# Neural-network predictions for materials that may not exist

ML-BEEF-vdW, on RPBE's structures gives ScRhAu2(102) [P4/mmm] an adsorption energy of CO by BEEF-vdW of -1.62 eV.